| Formula | Space group | Functional | States at Fermi level with spin-orbit coupling [per eV per atom] |
|---|---|---|---|
| Hf6Ti8Mn3Rh | #1 | ML-DFT-r2SCAN | 0.91 |
| LaPd2MoP | #129 | ML-DFT-r2SCAN | 0.517 |
| Mg2PtSn2 | #12 | ML-DFT-r2SCAN | 0.293 |
| Hf3Ir3SbGe2 | #189 | ML-DFT-r2SCAN | 0.458 |
| Zn2Ni9Au | #123 | ML-DFT-r2SCAN | 0.74 |
| Zr2CuN | #156 | ML-DFT-r2SCAN | 0.482 |
| Pt5Cu6Au | Cmmm | ML-DFT-r2SCAN | 0.521 |
| YW2 | Amm2 | ML-DFT-r2SCAN | 0.90 |
| ZrV2 | #69 | ML-DFT-r2SCAN | 1.15 |
| ScNi2MoIr2Pt3 | Pmmm | ML-DFT-r2SCAN | 0.68 |
| LaHfSi2Ir7 | #1 | ML-DFT-r2SCAN | 0.498 |
| MgCrPd4Ga2 | #123 | ML-DFT-r2SCAN | 0.399 |
| Zr13Pt2 | P-1 | ML-DFT-r2SCAN | 1.04 |
| La2Ir3Ga4Sn | #115 | ML-DFT-r2SCAN | 0.578 |
| Ca2Ir2Ge | #15 | ML-DFT-r2SCAN | 0.195 |
| SrCaNi3 | #156 | ML-DFT-r2SCAN | 0.70 |
| LaMg3Al4Cr4Ga4 | #36 | ML-DFT-r2SCAN | 0.331 |
| Zr2CuP | #11 | ML-DFT-r2SCAN | 0.596 |
| Ca2As2O6F | #227 | ML-DFT-r2SCAN | 0.089 |
| Pd5InSb | #123 | ML-DFT-r2SCAN | 0.176 |
| CoScW | #2 | ML-DFT-r2SCAN | 0.73 |
| Ag6Sn5 | C2/m | ML-DFT-r2SCAN | 0.349 |
| Ti2GaCu | #166 | ML-DFT-r2SCAN | 0.558 |
| Si4OMo | #14 | ML-DFT-r2SCAN | 0.105 |
| Sr3Ir2Zn4 | #12 | ML-DFT-r2SCAN | 0.461 |
| TaW2Te4S2 | #160 | ML-r2SCAN+rVV10 | 0.272 |
| Ta4Zr4Mo | #139 | ML-DFT-r2SCAN | 1.28 |
| Sr9Ca6In5Ni2Pt3 | #129 | ML-DFT-r2SCAN | 0.525 |
| Mg2IrAl3 | P63/mmc | ML-DFT-r2SCAN | 0.399 |
| Ti6TaMo2 | C2/m | ML-DFT-r2SCAN | 1.13 |
| Ti3GaBe2 | #194 | ML-DFT-r2SCAN | 0.623 |
| Zr9BeZnRe5Pd | #99 | ML-DFT-r2SCAN | 0.639 |